Learned estimates of DFT results (not simulated directly):

| compound | theory | remark | result |
|---|---|---|---|
| InSb/Hg0.375Cd0.625S0.25Te0.75 on In0.375Al0.625Sb(110) | ML-HSE06 + spin-orbit coupling | this method failed a lab check | valence-band offset (InSb minus Hg0.375Cd0.625S0.25Te0.75) 0.79 eV |
| GaSb/Mg0.4375Zn0.5625Te heterojunction, (001) orientation, at the in-plane lattice constant of GaSb | ML-HSE06 + spin-orbit coupling | this method failed a lab check | valence-band offset (GaSb minus Zn0.5625Mg0.4375Te) 1.04 eV |
| In0.3125Ga0.6875Sb/In0.125Al0.875Sb on GaSb(001) | ML-HSE06 + spin-orbit coupling | this method failed a lab check | valence-band offset (In0.3125Ga0.6875Sb minus In0.125Al0.875Sb) 0.44 eV |
| Al0.5Ga0.5As0.4375Sb0.5625/Hg0.0625Cd0.9375S0.8125Se0.0625Te0.125 on InP(001) | ML-HSE06 + spin-orbit coupling | this method failed a lab check | valence-band offset (Al0.5Ga0.5As0.4375Sb0.5625 minus Hg0.0625Cd0.9375S0.8125Se0.0625Te0.125) 1.15 eV |